Estimates, from a fitted model

ML-estimated Debye temperature θ_D [K]
CeRu₄N₁₂ [Im3̄, No. 204] is 535
TbAu₂As₂ is 199
CrAs₂ is 431
BaBi₂ is 142
Ba₁.₉₂Sr₀.₀₈YCu₃O₆.₈₅ is 402
KNa0.03Li0.97Se is 269
SrVMoAs₂ is 261
Ta₇Ru₃B₈ is 521
VCo4Pt3 is 352
Co₇Pd₃ is 393
Ge₂Hf₄Se is 284
YCr₂Si₂ is 456
CeGdYMg3 is 227
HfGeCo₂ is 360
YP2Ru3 is 414
Co₆Ta₆Os is 344
Zr₃SnSe₈ is 207
YFe10W2 is 381
NbRh₂B₂ is 400
Cr1.9602Er0.0198Se3 [R-3] is 284
SnMn₂Nb is 334
K(RhS)₂ is 249
BeCuCl₄ is 207
Ni₂H₃C₂SN₃O₅ is 355